CoAuTe4 (C2/m), (10-1) surface by ML-r2SCAN => E_vac − EF 4.89 eV
Y3Au3Bi4 (I-43d), Te atom occupying a Bi lattice site by ML-r2SCAN+rVV10 with HSE06 band edges (remark: further charges may be stable) => transition level ε(1+/0) measured from the VBM 0.76 eV
amorphous Sn24Sb55Te21 by ML-r2SCAN+rVV10 (remark: a learned potential made the glass) => formation energy E_f 0.05 eV/atom
monostrontium ruthenate (SrRuO3) (R-3), (0001) surface by ML-r2SCAN => surface energy σ 0.78 J/m²